Estimates for ideal, clean interfaces

ML-r²SCAN+rVV10 run on P6/mmm TiB2(0001) on Pnma FeB(001) finished: work of interfacial separation = 5.6 J m-2
ML-r²SCAN+rVV10 run on Pm-3m YbPd(110) on R-3c Ni3C(01-12) finished: work of interfacial separation = 3.1 J m-2
ML-r²SCAN+rVV10 run on Pm-3m ScAl3(110)/Pm-3m SrHg(110) finished: work of interfacial separation = 1.8 J m-2
ML-r²SCAN+rVV10 run on P6_3/mmc Mg(0001)/R-3m HgIn(01-12) finished: work of interfacial separation = 1.3 J m-2
ML-r²SCAN+rVV10 run on I4_1/amd Sn(100)/P6_3/mmc Co(10-11) finished: work of interfacial separation = 2.8 J m-2
ML-r²SCAN+rVV10 run on I4_1md TaAs(001)/P2_1/c Pd7Se2(001) finished: work of interfacial separation = 3.9 J m-2
ML-r²SCAN+rVV10 run on P63/mmc CuS(0001) on Pm-3m TmIn3(110) finished: work of interfacial separation = 2 J m-2
ML-r²SCAN+rVV10 run on Fm-3m TiC(100)/I4/m Nb4N5(001) finished: work of interfacial separation = 4.2 J m-2
ML-r²SCAN+rVV10 run on Fm-3m HfC(100)/P-3m1 PtSe2(0001) finished: work of interfacial separation = 0.9 J m-2
ML-r²SCAN+rVV10 run on Mg(0001) on YAlO3(010) (orthorhombic perovskite structure) (remark: this method failed a lab check: a work of adhesion's change between two substrates) finished: work of separation (WoS) = 2 J m-2
ML-r²SCAN+rVV10 run on Fd-3m ZrW2(100)/Im-3m Ir3Ge7(100) finished: work of interfacial separation = 4.2 J m-2
ML-r²SCAN+rVV10 run on Pnma TiB(001)/I4_1/a HfGeO4(001) (remark: this method failed a lab check: work of separation) finished: work of interfacial separation = 2.2 J m-2